Estimates for ideal, clean interfaces

crystal, functional, remark, work of separation [J/m²]
P4/mbm Ta3B2(111)/P4/mmm CuAu(110), estimated r²SCAN+rVV10, -, 3.7
W(110) on top of MoSi2(001) (molybdenum disilicide structure), estimated r²SCAN+rVV10, "this method has passed no lab check, and failed one on pairs that react", 4.8
CuZn(110) on top of Al-terminated Nb2AlC(0001) (211 MAX structure), estimated r²SCAN+rVV10, "this method has passed no lab check, and failed one on pairs that react", 2.9
P6_3/mmc Be(0001)/P6_3/mmc MnAs(10-10), estimated r²SCAN+rVV10, -, 1.7